Surrogate-model predictions

{"formula": "film of Co2FeAl (111) on InSe (0001) [P-6m2]", "xc": "ML-predicted r2SCAN+rVV10", "remark": "this method failed a lab check: work of separation", "ideal work of separation [J/m^2]": 1.39}
{"formula": "film of In (110) on MgSb2O6 (100)", "xc": "ML-predicted r2SCAN+rVV10", "remark": "this method failed a lab check: work of separation", "ideal work of separation [J/m^2]": 1.25}
{"formula": "R-3 ZnTiO3(10-14) on Fm-3m HfO2(110)", "xc": "ML-predicted r2SCAN+rVV10", "ideal work of separation [J/m^2]": 1.93}
{"formula": "film of LaCuO3 (11-20) on Ta2GaC (0001)", "xc": "ML-predicted r2SCAN+rVV10", "ideal work of separation [J/m^2]": 5.55}
{"formula": "film of Sr (001) on GeO2 (101) (rutile type)", "xc": "ML-predicted r2SCAN+rVV10", "remark": "this method failed a lab check: a work of adhesion's change between two substrates", "ideal work of separation [J/m^2]": 3.25}
{"formula": "film of cubic HfO2 (111) on Li2CN2 (101)", "xc": "ML-predicted r2SCAN+rVV10", "ideal work of separation [J/m^2]": 0.77}
{"formula": "film of Pd (111) on CaI2 (0001)", "xc": "ML-predicted r2SCAN+rVV10", "remark": "this method failed a lab check: work of separation", "ideal work of separation [J/m^2]": 0.56}
{"formula": "I4/mcm W5Si3(101) on Cmcm BaCu4S3(010)", "xc": "ML-predicted r2SCAN+rVV10", "remark": "this method failed a lab check: work of separation", "ideal work of separation [J/m^2]": 1.39}